Ga₃Nb₂Ge (C2/m), (11-2) surface / ML-r²SCAN / work function 4.4 eV
IrHfScSi₂ (Imm2), (010) surface / ML-r²SCAN / work function 3.6 eV
Sn₂IrLa₅ (Pbam), (010) surface / ML-r²SCAN / work function 2.7 eV
RuNi₂Ca₄C₅ (C2/m), (310) surface / ML-r²SCAN / work function 3.1 eV
Rh₂RuY₄ (I4/mmm), (116) surface / ML-r²SCAN / work function 3.1 eV
Y3Zr4Ga7 (C2/m), (010) surface / ML-r2SCAN+rVV10 / work function 3.9 eV
Na5Ni2Tl5 (R-3m), (11-20) surface / ML-r²SCAN / work function 2.8 eV
Ta5AlSi2 (I4/mcm), (110) surface / ML-r²SCAN / work function 4.3 eV